Machine-learning estimates, not calculations

trigonal Ti₆O (0001) on monoclinic TaAs₂ (101̄) / ML-predicted r²SCAN+rVV10 / interfacial work of separation 3.31 J m⁻²
P63/mmc Ti2AlC(0001) on Pm-3m Fe4N(111) / ML-predicted r²SCAN+rVV10 / interfacial work of separation 5.21 J m⁻²
Ce(111) on Sr-ended SrZrO3(101) (orthorhombic perovskite structure) / ML-predicted r²SCAN+rVV10 (remark: this method failed a lab check: a work of adhesion's change between two substrates) / interfacial work of separation 1.27 J m⁻²
rhombohedral As (0001) on tetragonal YSi₂ (103) / ML-predicted r²SCAN+rVV10 / interfacial work of separation 0.66 J m⁻²
P-6m2 LiPd(0001) on P21/m Pt6Si5(001) / ML-predicted r²SCAN+rVV10 / interfacial work of separation 3.15 J m⁻²
orthorhombic PdSi (101) on orthorhombic PdSe₂ (001) / ML-predicted r²SCAN+rVV10 (remark: this method failed a lab check: work of separation) / interfacial work of separation 0.91 J m⁻²
FeB-type TiB (001) on P-Ti₃AlC (100) / ML-predicted r²SCAN+rVV10 / interfacial work of separation 6.08 J m⁻²
tetragonal ZrH₂ (112) on body-centered cubic Li (110) / ML-predicted r²SCAN+rVV10 / interfacial work of separation 1.55 J m⁻²